Surrogate-model predictions

| compound | theory | work of separation W_sep [J/m^2] |
|---|---|---|
| ErMg(110)/Au(111) interface | ML-r²SCAN+rVV10 | 3.19 |